compound	symmetry	system	theory	remark	result
triclinic HfN4Y3	P1	-	ML-LDA	-	modulus of rigidity 146 GPa
(0001)-oriented rhombohedral AsCe2In2Si2 surface	R-3m	-	ML-r2SCAN+rVV10	-	work function φ 4.1 eV
Na3Y3SiSe2S6	P21/m	-	ML-r2SCAN, without spin-orbit coupling, over all directions	-	me* 0.8 m_0
cubic SrF2(110)/orthorhombic BaZnOS(010) heterojunction	-	-	ML-r2SCAN+rVV10 with HSE06 band edges	-	valence band step from BaZnOS to SrF2 -3.8 eV
(100)-oriented orthorhombic Al2B2Si surface	Pnma	-	ML-RPBE	-	DFT-RPBE adsorption energy E_ads of H -0.5 eV
triclinic CuC3N3H4Br	P-1	-	ML-r2SCAN+rVV10	-	me* 4 m_0
Be5NiTe6	P42/mmc	neutral Te vacancy, Te-rich	ML-r2SCAN+rVV10	-	energy of formation 3.4 eV
rhombohedral BeCl4Li2	R-3	-	ML-r2SCAN+rVV10	-	average lattice thermal conductivity κL at 300 K without isotope scattering (Boltzmann transport equation, r2SCAN) 1.6 W m-1 K-1
cubic GaLiSn	F-43m	-	ML-r²SCAN	-	B0 49 GPa
a-Bi-Mg-O (cation ratio Bi:Mg = 62:38)	-	-	ML-r2SCAN+rVV10	a learned potential made the glass	E_form -1.8 eV atom⁻¹
β-(Al0.625Ga0.375)2O3–β-(Al0.375Ga0.625)2O3 heterointerface on β-In0.25Ga1.75O3(010)	-	-	an ML model of a dielectric-dependent hybrid + SOC	this method failed a lab check	valence band step from β-Al0.75Ga1.25O3 to β-Al1.25Ga0.75O3 -0.1 eV
orthorhombic Cu4NiO5	Cccm	-	ML-r2SCAN+U	-	E_f -0.8 eV atom⁻¹